rhombohedral CoV16Si7O56 (R-3, #148) | ML-r2SCAN meta-GGA | K0 51 GPa
triclinic Ti3Al11V3Cr2Ru3 (P-1, #2) | ML-r2SCAN meta-GGA | K0 137 GPa
tetragonal Hf3Ru2Ir (P4/mmm, #123) | ML-r2SCAN meta-GGA | K0 213 GPa
triclinic K3NiS2 (P-1, #2) | ML-r2SCAN meta-GGA | K0 22 GPa
hexagonal Y5AgBi3 (P6_3/mcm, #193) | ML-r2SCAN meta-GGA | K0 66 GPa
trigonal WAlSi (P3_212, #153) | ML-DFT (PBEsol) | K0 205 GPa
monoclinic Ag8GaAl2 (C2/m, #12) | ML-r2SCAN meta-GGA | K0 103 GPa
cubic Ti2PtTe (F-43m, #216) | ML-DFT (PBEsol) | K0 144 GPa
Sr3Ag2Zn2P4 (P-3m1) | ML-r2SCAN meta-GGA | K0 65 GPa
orthorhombic Ac3GaGe5 (Fdd2, #43) | ML-r2SCAN meta-GGA | K0 62 GPa
rhombohedral In3Au5S4 (R-3m, #166) | ML-r2SCAN meta-GGA | K0 52 GPa
monoclinic CdSnO2(OH)2 (Cm, #8) | ML-r2SCAN+rVV10 | K0 96 GPa